Estimates, from a fitted model

# ML-estimated highest phonon frequency [cm⁻¹]; ML-estimated Debye temperature [K]; ML-estimated formation enthalpy [eV atom⁻¹]; ML-estimated Young's modulus [GPa]; ML-estimated thermal conductivity [W/mK]
Zn4Sb2O9 is 769 441 -1.77 161 5.1
NiIn2Se4 is 265 184 -0.56 44.6 2.41
Ba3Zr2O5F4 is 687 376 -3.88 126 2.00
Y6Sb5 is 189 251 -1.24 94 4.64
Cs2SiCl6 is 485 136 -1.90 12.8 0.61
Ag2Sb (P4/nmm) is 148 189 0.01 59 28.4
CaEr2NiRh2O8 is 671 412 -2.44 183 2.26
HfO4 is 1063 394 -2.24 144 4.61
CoIrSO6 is 1200 350 -1.25 102 4.03
K2CdI4 is 157 109 -1.29 13.5 0.491
Ca2NaClO6 is 980 436 -1.81 76 1.80
BaY2S4 is 327 300 -2.46 83 1.89
H5P3O10 is 2703 370 -1.84 37.0 2.22
RbTa0.95Sb0.05Ge3O9 is 999 366 -2.24 98 2.07
CsNH4 is 2426 179 -0.29 13.8 1.14
Y2MnPrO6 is 671 447 -3.42 175 2.16
ZrAs1.33Cl0.07Se0.5 is 275 342 -1.14 145 3.16
MnZn2CrO6 is 802 422 -1.90 115 2.42
KCuBr3 is 226 140 -1.12 18.4 0.72
Rb2MnF5.64I0.36 is 539 247 -2.80 40.5 1.03
Na2CoSi3O8 is 1108 492 -2.70 79 2.21
Ca6Ga4SnGeC6 is 949 373 -0.32 103 3.97
Cs3MnH5 is 1081 167 -0.29 20.1 1.45
Sm4As2S3 is 271 274 -2.05 96 2.03